Neural-network predictions for possibly hypothetical materials (not calculations):

Ba3CdZr4O12 (No. 1); ML-r2SCAN+rVV10; predicted band gap 3.83 eV
LaY3GaTeRhO12 (No. 33), (310) surface; ML-RPBE; adsorption energy of S by RPBE -0.81 eV